* FeZnGe (P4/nmm): ML-r2SCAN lowest bare plasma energy over all polarisations 3.69 eV
* Ca11Mg2Nb4Te8O47 (P-4m2): ML-r²SCAN+U and HSE06 maximum thickness-shear electromechanical coupling coefficient k² 1.4 %
* Zn3P2(001)/monoclinic ZrO2(110): ML-r²SCAN+rVV10 minimum distance across the interface d_min 1.94 Å
* La3NiGeO7 (P1): ML-r2SCAN minimum lattice thermal conductivity 0.97 W/m·K
* Mn3V2Cr6SbP4O32 (Cmmm): ML-r²SCAN+U average interband ε₂ between 800 and 2500 nm 1.5
* Fm-3m NaCl(100) on C2/c ZnSiO3(110), fit 3: ML-r²SCAN+rVV10 interface dipole potential step ΔV -1.42 eV
* Cs2SrFe4O8 (P1): ML-r²SCAN+U T_ord (mean field) 1524 K
* Cr2RuNi9 (Cmcm): ML-r2SCAN spin-orbit-corrected cohesive energy E_coh 4.47 eV per atom
* NiRbGaF6 (P312): ML-r2SCAN longitudinal wave velocity 4.31 km s⁻¹
* TiZr7O16 (Immm), Ti vacancy: ML-HSE06 (remark: further charges may be stable) (-/0) thermodynamic transition level below the conduction band edge 3.17 eV
* BaAg2GeSe3O (P1): ML-HSE06 birefringence 0.248
* Ge8PdPt3 (Immm): ML-r2SCAN product of bulk resistivity and mean free path (ρ0λ) along the optimal axis 14.0 ×10⁻¹⁶ Ω m²
* Mg5Si2P6 (Pbam): ML-r2SCAN vibrational energy at 0 K 48.8 meV/atom
* CsNdS4 (R-3m), temp. 300 K: ML-r²SCAN+rVV10 median group velocity of heat-carrying phonons 2.04 km s⁻¹
* TlAuF6 (R-3): ML-r2SCAN widest phononic band gap 143 cm-1
* Zr2Sb7Pd7S10 (Pmma): ML-r2SCAN product of bulk resistivity and mean free path (ρ0λ) along the optimal axis 32.4 ×10⁻¹⁶ Ω m²